Crystal  Symmetry  Method  Bulk modulus K [GPa]
Ag3CaCo  I4mm, no. 107  ML-r2SCAN  71
Zr6InGa2Bi15  Cmmm  ML-r2SCAN+rVV10  68
Mg2PtZn6  C2/m, no. 12  ML-r2SCAN  90
CTcV  P2_1/m, no. 11  ML-r2SCAN  291
HfTiCo6P8Rh6  I-4  ML-PBEsol  230
AlAs3CsH5O12  Cc, no. 9  ML-r2SCAN  42.9
Ge4NiPSeZr2  P4/nmm, no. 129  ML-r2SCAN  115
O2S7Sb2Sc4  P-6m2, no. 187  ML-r2SCAN+rVV10  53